Surrogate-model predictions

formula, space group, system, functional, remark, result
CoSi2, Fm-3m, "Lu migration by the vacancy mechanism, fluorite-type, on Co's site, paired with a vacancy of Co", ML-r²SCAN, -, migration barrier 2.8 eV
monoclinic ordered Hf0.5Zr0.5O2, "Pc, no. 7", "aluminum–magnesium defect pair (Al_Zr–Mg_Zr), ordered alloy phase", ML-estimated HSE06, -, binding energy E_b (positive means attraction) for Al_Zr^{-} + Mg_Zr^{2-} → (Al_Zr-Mg_Zr)^{3-} -0.08 eV
hexagonal La2O3, P-3m1, Ni on La's site next to Zn on La's site, surrogate HSE06, -, binding energy E_b (positive means attraction) for Ni_La^{3-} + Zn_La^{3-} → (Ni_La-Zn_La)^{6-} -0.37 eV
wurtzite AlN, "P6_3mc, no. 186", zirconium–manganese defect pair (Zr_Al–Mn_i), surrogate HSE06, shallow levels aren't counted, (−/0) acceptor level above the valence band 5.04 eV
monoclinic ZrO2, -, calcium–hafnium defect pair (Ca_Zr–Hf_Zr), surrogate HSE06, shallow levels aren't counted, (2−/0) transition level above the valence band 1.26 eV
rock salt MgO, -, "oxygen-vacancy-assisted migration of oxygen-site selenium, neutral charge state", estimated HSE06, -, migration barrier 4.95 eV
β-Si3N4, -, boron–carbon defect pair (B_Si–C_Si), surrogate HSE06, -, binding energy E_b (positive means attraction) for neutral pair from neutral constituents 0.92 eV
C, Fd-3m, Ru on C's site next to Sn on C's site, surrogate HSE06, -, binding energy E_b (positive means attraction) for Ru_C^{+} + Sn_C^{0} → (Ru_C-Sn_C)^{+} -0.06 eV
2H-MoS2, -, hafnium–niobium defect pair (Hf_Mo–Nb_Mo), estimated HSE06, -, binding energy E_b (positive means attraction) for Hf_Mo^{-} + Nb_Mo^{-} → (Hf_Mo-Nb_Mo)^{2-} -0.45 eV
rutile SnO2, -, carbon–hafnium defect pair (C_O–Hf_Sn), ML-predicted HSE06, -, binding energy E_b (positive means attraction) for C_O^{6+} + Hf_Sn^{0} → (C_O-Hf_Sn)^{6+} 0.47 eV
zinc blende ZnSe, -, "zinc-vacancy-assisted migration of zinc-site tantalum, 2- charge state", surrogate r²SCAN, -, migration barrier 1.6 eV
zinc-blende GaSb, F-43m, Be on Ga's site next to S on Sb's site, ML-predicted HSE06, -, binding energy E_b (positive means attraction) for neutral pair from neutral constituents 1.08 eV
alpha-quartz SiO2, "P3_221, no. 154", barium–carbon defect pair (Ba_Si–C_O), surrogate HSE06, shallow levels aren't counted, (2−/−) double acceptor level above the valence band 5.91 eV
baddeleyite-type HfO2, -, aluminum–lutetium defect pair (Al_Hf–Lu_Hf), ML-estimated HSE06, shallow levels aren't counted, (2−/0) transition level above the valence band 1.43 eV
alpha-Al2O3, -, scandium–copper defect pair (Sc_Al–Cu_i), surrogate HSE06, shallow levels aren't counted, (2+/3+) triple donor level below the conduction band 7.29 eV
zinc blende GaAs, "F-43m, no. 216", lithium–zinc defect pair (Li_Ga–Zn_Ga), surrogate HSE06, shallow levels aren't counted, (3−/2−) triple acceptor level above the valence band 0.73 eV